Estimated by a model fitted to DFT

Task: estimate the ML-predicted r2SCAN+rVV10 result for Ir(001)/OsB2(110) (remark: this method has passed no lab check, and failed one on pairs that react).
Answer: work of separation 5 J/m²

Task: estimate the ML-predicted r2SCAN+rVV10 result for Fm-3m VN(100) on P63/mmc SrIn2P2(0001) (remark: this method failed a lab check: work of separation).
Answer: work of separation 1.4 J/m²

Task: estimate the ML-predicted r2SCAN+rVV10 result for an orthorhombic MoO3(100)/hexagonal WS2(0001) junction.
Answer: work of separation 0.2 J/m²

Task: estimate the ML-predicted r2SCAN+rVV10 result for a B2 YAg(100)/cubic YZn(100) junction.
Answer: work of separation 3.1 J/m²

Task: estimate the ML-predicted r2SCAN+rVV10 result for a B2 TiRe(100)/tetragonal PtS(001) junction (remark: this method failed a lab check: work of separation).
Answer: work of separation 4.1 J/m²

Q: What does ML-predicted r2SCAN+rVV10 give for Fm-3m NiSi2(111) on Pmn21 Ag3AsS4(010) (remark: this method failed a lab check: work of separation)?
A: The work of separation is 1.4 J/m².

Q: What does ML-predicted r2SCAN+rVV10 give for P6/mmm ThNi2(0001) on F-43m AlP(111)B (remark: this method failed a lab check: work of separation)?
A: The work of separation is 3.5 J/m².

Task: estimate the ML-predicted r2SCAN+rVV10 result for an emplectite BiCuS2(001)/tetragonal SmSF(001) junction.
Answer: work of separation 0.4 J/m²

Q: What does ML-predicted r2SCAN+rVV10 give for a TiSi2(010) (Cmcm)/orthorhombic Pd7Se4(010) junction?
A: The work of separation is 3.3 J/m².

Task: estimate the ML-predicted r2SCAN+rVV10 result for a MAX-phase Ti2AlN(0001)/tetragonal TiAl(101) junction.
Answer: work of separation 4.2 J/m²

Task: estimate the ML-predicted r2SCAN+rVV10 result for P41212 Ti5Si4(001) on P-6m2 WN(0001).
Answer: work of separation 4.9 J/m²

Q: What does ML-predicted r2SCAN+rVV10 give for a cubic TiN(100)/tetragonal Zr2Si(001) junction?
A: The work of separation is 3.1 J/m².

Q: What does ML-predicted r2SCAN+rVV10 give for R-3c Ni3C(01-12) on Pnnm FeAs2(010) (remark: this method failed a lab check: work of separation)?
A: The work of separation is 2.9 J/m².

Q: What does ML-predicted r2SCAN+rVV10 give for a trigonal TiTe2(0001)/hexagonal Pt2B(0001) junction?
A: The work of separation is 1.4 J/m².

Q: What does ML-predicted r2SCAN+rVV10 give for a trigonal CaSb2O6(10-11)/tetragonal Ga2Te5(100) junction?
A: The work of separation is 0.4 J/m².

Task: estimate the ML-predicted r2SCAN+rVV10 result for a TiO2(101) (I4_1/amd)/orthorhombic NaAlF4(010) junction.
Answer: work of separation 0.5 J/m²